## Na3O3Sb (I-43m, No. 217), interstitial H (H_{i}), Δμ at the growth limit of lowest defect ΔHf
ML-r²SCAN with HSE06 band edges results
remark: further charges may be stable
formation energy with Fermi level in mid gap: 1.5 eV

## PdS (P42/m, No. 84), substitutional Te impurity at the S site (Te_{S}), Δμ at the growth limit of lowest defect ΔHf
ML-r²SCAN with HSE06 band edges results
remark: further charges may be stable
formation energy with Fermi level in mid gap: 0.4 eV

## LaO4Sb (P21/c, No. 14), substitutional W impurity at the Sb site (W_{Sb}), Δμ at the growth limit of lowest defect ΔHf
ML-r²SCAN with HSE06 band edges results
remark: further charges may be stable
formation energy with Fermi level in mid gap: 0.2 eV

## Al2GeMgN4 (I-42m, No. 121), interstitial K (K_{i})
an ML model of the study of a defect (r²SCAN, against HSE06's band edges, with one trapped carrier's self-interaction removed) results
remark: further charges may be stable
defect's formation energy in mid-gap, under the growth that favours it: 8.4 eV